1. Ir7Al3 (space group C2/m), (31-2) surface: ML-DFT-r2SCAN surface energy σ 2.22 J m-2